Fe₂AlMnLiO₆ (P2₁2₁2) was studied in ML-r²SCAN+U and PBEsol+U, where its vibrational part of the static dielectric constant equals 9.5.

NaAgNiPO₄F (Pna2₁) was studied in ML-r²SCAN+U and HSE06, where its vibrational part of the static dielectric constant equals 5.4.